Rough figures, taken from calculations and perturbed at random

crystal	symmetry	system	functional	remark	result
rock salt zirconium mononitride	-	diffusion of the Ru_Zr-V_Zr complex	approximate r2SCAN	The lowest form has the vacancy as far from the guest as the definition allows, so they may repel, and be kept together only by the definition	three-dimensional migration energy 2.25 eV
zinc blende gallium(III) arsenide	-	diffusion of the Fe_Ga-V_Ga complex, -3 charge state, unpaired electrons: 5	approximate r2SCAN	-	three-dimensional migration energy 1.84 eV
zircon (ZrSiO4)	-	vacancy-P pair (V_Zr–P_Si)	approximate HSE06	the host may rearrange around P_Si–v_Zr(+1); P_Si–v_Zr can rearrange into a lower defect	E(+/-) - E_VBM 1.85 eV
quartz (silicon dioxide)	P3221, No. 154	Mg-for-Si substitution	approximate HSE06	-	E(-/2-) - E_VBM 2.65 eV